crystal; space group; case; method; formation energy of a close antisite pair [eV]
monoclinic NaCuAsO4; P21/c; As/Cu site exchange, charge: 0; ML-r²SCAN; 3.48
Mg3SbN; P63/mmc; Mg and Sb on each other's sites, charge: 0; ML-r2SCAN+rVV10; 5.81
orthorhombic Cu2Ga2O5; Pna21; Cu/Ga site exchange, charge: 0; ML-r²SCAN; 0.87
triclinic BAsO3Se; P-1; B/Se site exchange, charge: 0; ML-r2SCAN+rVV10; 5.75
trigonal Na5Ca2N; P-3m1; Na/Ca site exchange, charge: 0; ML-r²SCAN; 0.29
NiSi3; Cmcm; Ni and Si on each other's sites, charge: 0; ML-r²SCAN; 1.75
cubic Cu2ZrGa; Fm-3m; Ga/Cu site exchange, charge: 0; ML-r²SCAN; 1.12
cubic La4MgRu; F-43m; La/Mg site exchange, charge: 0; ML-r²SCAN; 0.73